monoclinic Nb2O5(100)/trigonal Pr2O3(01-11) interface
functional: ML-r²SCAN+rVV10
remark: this method failed a lab check
ideal work of separation: 1.5 J/m²

Nb6VGa (space group No. 200)
functional: ML-DFT-r2SCAN
intraband plasma frequency: 3.1 eV

Eu3IrGe4 (space group No. 12), (311) surface
functional: ML-r²SCAN+rVV10
workfunction: 3.5 eV

Cd2Sn2As3P (space group No. 5), (100) surface
functional: ML-DFT-r2SCAN
surface energy σ: 0.6 J/m²

La3Sn7/BP(110)
functional: ML-r²SCAN with HSE06 band edges
remark: this method failed a lab check
n-SBH: 1.4 eV

Sr4TaC4 (space group No. 12), (151) surface
functional: ML-DFT-r2SCAN
surface energy σ: 0.5 J/m²

Ac2MgSiO6 (space group No. 148)
functional: ML-DFT-r2SCAN
optical dielectric constant calculated with r2SCAN: 4.1

Ba2PdPH (space group No. 11)
functional: ML-DFT-r2SCAN
remark: without LO-TO splitting
highest optical phonon frequency at Γ: 1050 cm-1

Sr4MgGa3 (space group Pmm2)
functional: ML-DFT-r2SCAN
intraband plasma frequency: 2.8 eV

non-crystalline 60In2O3·25.6MgO·14.4SnO2
functional: ML-r²SCAN+rVV10
remark: a learned potential made the glass
gravimetric density: 6.4 g/cm3

Ba2Sc8Mn3Al15 (space group Ibam)
functional: ML-DFT-r2SCAN
predicted electronic band gap: 0.0 eV

CaPrDyTe4 (space group No. 122), (101) surface
functional: ML-RPBE
H adsorption energy (RPBE): 0.3 eV

CsKIrF6 (space group No. 149), interstitial F, in the growth that favours it most
functional: ML-r²SCAN with HSE06 band edges
remark: further charges may be stable
formation energy with the Fermi level at midgap: 0.8 eV

Re(0001) bonded to SnO2(100)
functional: ML-r²SCAN+rVV10
remark: this method failed a lab check
ideal work of separation: 2.5 J/m²

Y2S6O21 (space group P-1), Y vacancy
functional: ML-r²SCAN with HSE06 band edges
remark: further charges may be stable
trap level E_t − E_v (0/-): 1.9 eV

Na3Tl3SrI8 (space group No. 166)
functional: ML-r²SCAN+rVV10
predicted electronic band gap: 3.3 eV

Rh2Ni6Cs2H5 (space group No. 164), (01-12) surface
functional: ML-DFT-PBEsol
surface energy σ: 0.6 J/m²

Cr3Pd12Al (space group P4/mmm)
functional: ML-DFT-r2SCAN
intraband plasma frequency: 3.3 eV

RbBi3O4Br2 (space group P2/m), Br migration by the vacancy mechanism, charge: 2, path: the easiest
functional: ML-r²SCAN on a learned potential's paths
diffusion barrier: 0.8 eV

non-crystalline Ge10As33Te16Se41
functional: an ML model of a learned potential
specific mass: 4.5 g/cm3

Fm-3m NaH(100) on R-3m CuInO2(01-12)
functional: ML-r²SCAN+rVV10 with HSE06 band edges
valence band offset of NaH with respect to CuInO2: -1.3 eV

PtCr2O8 (space group No. 147)
functional: ML-r²SCAN+rVV10
effective mass of holes: 3 m0

Zr24Sc4AlGa3 (space group Cm)
functional: ML-DFT-r2SCAN
shear modulus: 43 GPa

Sr3Al4O9 (space group R-3m)
functional: ML-DFT-r2SCAN
remark: without LO-TO splitting
highest optical phonon frequency at Γ: 922 cm-1

amorphous Si55Y45 oxide
functional: ML-DFT-r2SCAN
remark: a learned potential made the glass
energy of formation per atom: -3.3 eV atom⁻¹

TlAlF6 (space group No. 225), (311) surface, from the bulk band edges
functional: ML-DFT-r2SCAN
ionization energy: 10.9 eV

copper (Cu) (space group No. 225), isolated Co solute atom
functional: ML-DFT-r2SCAN
solution energy relative to the elemental solute: 0.5 eV

Y3Au2/ZnTe(001)
functional: ML-DFT-r2SCAN
energy per unit interface area: -0.9 J/m²

Cd2TiO4 (space group P4122), O migration by the vacancy mechanism, charge: -2, path: the easiest
functional: ML-r²SCAN on a learned potential's paths
diffusion barrier: 0.6 eV

Rb2TlRhF6 (space group No. 31)
functional: ML-DFT-r2SCAN
electron effective mass: 2.5 m0

Cs2PbIn2O6 (space group No. 12)
functional: ML-DFT-r2SCAN
electron effective mass: 0.4 m0

rhombohedral Ba2NF(10-14)/orthorhombic BaB2Se6(001) interface
functional: ML-r²SCAN+rVV10
remark: this method failed a lab check
ideal work of separation: 0.5 J/m²